These calculated values have been blurred a little, so none is exact

According to approximate HSE06, an oxygen atom at an interstitial site beside silicon substituting for hafnium in monoclinic HfO2 has a 0/-2 charge-state transition energy above the VBM of 3.16 eV.